Estimated by a model fitted to DFT

Fd-3m LaPt2(110) on Pnma LaGaO3(100) / ML-predicted r²SCAN+rVV10 (remark: this method failed a lab check: work of separation) / work of separation 2.15 J/m²
SiC(110) (F-43m) covered by Pd<sub>3</sub>Te<sub>2</sub>(010) / ML-predicted r²SCAN+rVV10 (remark: this method failed a lab check: work of separation) / work of separation 2.17 J/m²
Fm-3m Pt(111) on Fm-3m HfN(100) / ML-predicted r²SCAN+rVV10 / work of separation 4.29 J/m²
MoN(10-10) covered by FeB(001) / ML-predicted r²SCAN+rVV10 / work of separation 4.02 J/m²
P63/mmc Ru(0001) on Pnma SrV2O6(001) / ML-predicted r²SCAN+rVV10 (remark: this method failed a lab check: work of separation) / work of separation 1.54 J/m²
Si(100) covered by Co<sub>2</sub>AlSi<sub>2</sub>(01-11) / ML-predicted r²SCAN+rVV10 (remark: this method failed a lab check: work of separation) / work of separation 2.52 J/m²
Rh(111) on B-ended Ta2B(001) (CuAl2 structure) / ML-predicted r²SCAN+rVV10 (remark: this method has passed no lab check, and failed one on pairs that react) / work of separation 5.31 J/m²
Pm-3m Ba3SnO(100) on I4/mmm Ba2ZnN2(001) / ML-predicted r²SCAN+rVV10 (remark: this method failed a lab check: work of separation) / work of separation 0.96 J/m²
MgSe<sub>2</sub>(100) covered by WSi<sub>2</sub>(001) / ML-predicted r²SCAN+rVV10 (remark: this method failed a lab check: work of separation) / work of separation 1.24 J/m²
LaInO<sub>3</sub>(001) covered by RhTe(10-10) / ML-predicted r²SCAN+rVV10 (remark: this method failed a lab check: work of separation) / work of separation 0.72 J/m²
P6/mmm LaZn5(0001) on Fm-3m CaTe(100) / ML-predicted r²SCAN+rVV10 (remark: this method failed a lab check: work of separation) / work of separation 0.87 J/m²
CuScO<sub>2</sub>(11-22) covered by Ga<sub>2</sub>AsP(100) [zincblende (110)] / ML-predicted r²SCAN+rVV10 / work of separation 1.2 J/m²
interface between Au(001) and MgO(110) (rock salt structure) / ML-predicted r²SCAN+rVV10 (remark: this method failed a lab check: a work of adhesion's change between two substrates) / work of separation 1.38 J/m²
I4/mmm HfH2(112) on P63/mmc Co(10-11) / ML-predicted r²SCAN+rVV10 / work of separation 3.34 J/m²
rhombohedral Al<sub>2</sub>O<sub>3</sub>(0001) covered by Ni<sub>2</sub>B(110) / ML-predicted r²SCAN+rVV10 (remark: this method failed a lab check: work of separation) / work of separation 1.69 J/m²
Ir<sub>3</sub>Si<sub>4</sub>(100) covered by Pd<sub>7</sub>Se<sub>2</sub>(001) / ML-predicted r²SCAN+rVV10 / work of separation 3.72 J/m²
ZrOS(110) covered by Ba<sub>2</sub>MgWO<sub>6</sub>(110) / ML-predicted r²SCAN+rVV10 / work of separation 1.65 J/m²
R-3m Pt2Te3(0001) on I4/m Nb5Se4(110) / ML-predicted r²SCAN+rVV10 / work of separation 0.55 J/m²
cubic GaN(110) covered by Mg<sub>2</sub>Si(111) / ML-predicted r²SCAN+rVV10 / work of separation 1.27 J/m²
TiTc(110) covered by LaMg(100) / ML-predicted r²SCAN+rVV10 / work of separation 2.67 J/m²
Fm-3m Al(111) on Fm-3m Co2FeSi(110) / ML-predicted r²SCAN+rVV10 / work of separation 3.41 J/m²
MnGa(001) covered by Pt<sub>2</sub>Si(100) / ML-predicted r²SCAN+rVV10 / work of separation 3.66 J/m²
orthorhombic silicon disulfide (100) with a hexagonal barium nickelate (10-10) overlayer / ML-predicted r²SCAN+rVV10 / work of separation 0.17 J/m²
Fm-3m Au(110) on I4/mmm In(101) / ML-predicted r²SCAN+rVV10 / work of separation 2.11 J/m²
In(001) covered by ThN(100) / ML-predicted r²SCAN+rVV10 / work of separation 1.49 J/m²
Au(100) covered by Fe<sub>4</sub>N(100) / ML-predicted r²SCAN+rVV10 / work of separation 3.97 J/m²
Ga(010) on MgWO4(010) (wolframite structure) / ML-predicted r²SCAN+rVV10 (remark: this method failed a lab check: a work of adhesion's change between two substrates) / work of separation 0.3 J/m²
PtSn<sub>2</sub>(110) covered by Ru<sub>5</sub>Si<sub>3</sub>(110) / ML-predicted r²SCAN+rVV10 / work of separation 2.72 J/m²
I4/mmm TiAl3(101) on C2/m TaSb2(10-1) / ML-predicted r²SCAN+rVV10 / work of separation 2.26 J/m²
CdAs<sub>2</sub>(100) covered by NbPd<sub>3</sub>(112) / ML-predicted r²SCAN+rVV10 (remark: this method failed a lab check: work of separation) / work of separation 1.82 J/m²
MgO(100) covered by MnAs(10-11) / ML-predicted r²SCAN+rVV10 (remark: this method failed a lab check: work of separation) / work of separation 0.64 J/m²
LaS(100) covered by Th(100) / ML-predicted r²SCAN+rVV10 / work of separation 1.24 J/m²